Surrogate-model predictions

Ir(111) on CaO(110) (rock salt structure); surrogate r²SCAN+rVV10 (remark: this method failed a lab check: a work of adhesion's change between two substrates); work of separation 1.7 J/m²
P6_3/mmc Ti2GaC(0001)/Pm-3m Sr3SnO(100) interface; surrogate r²SCAN+rVV10; work of separation 2.1 J/m²
I4_1md niobium arsenide (103)/R-3m sodium bifluoride (01-12) interface; surrogate r²SCAN+rVV10 (remark: this method failed a lab check: work of separation); work of separation 0.5 J/m²
Pm-3m Sr3SnO(100) on P63/mmc Sm(0001); surrogate r²SCAN+rVV10; work of separation 1.5 J/m²
I4mm BST50(100) [perovskite (110)]/F-43m gallium nitride (110) interface; surrogate r²SCAN+rVV10; work of separation 2 J/m²
Im-3m W(100) on Im-3m Nb(110); surrogate r²SCAN+rVV10; work of separation 5.3 J/m²
Fd-3m LaMg2(110)/Pm-3m rubidium calcium fluoride (110) interface; surrogate r²SCAN+rVV10 (remark: this method failed a lab check: work of separation); work of separation 1 J/m²
P21/c Sr2B2O5(100) on P-3m1 Cs2PtC2(10-10); surrogate r²SCAN+rVV10; work of separation 0.5 J/m²
Fm-3m yttrium dihydride (111)/P-3m1 platinum diselenide (0001) interface; surrogate r²SCAN+rVV10; work of separation 1.7 J/m²
Pm-3m AuZn(100)/P4/mmm TiAlN2(110) [rock salt (100)] interface; surrogate r²SCAN+rVV10; work of separation 1.5 J/m²
P-3m1 praseodymium oxysulfide (0001)/Fm-3m hafnium oxide (110) interface; surrogate r²SCAN+rVV10; work of separation 1.9 J/m²
Pm-3m SrHg(100)/Fm-3m cadmium oxide (100) interface; surrogate r²SCAN+rVV10 (remark: this method failed a lab check: work of separation); work of separation 1.4 J/m²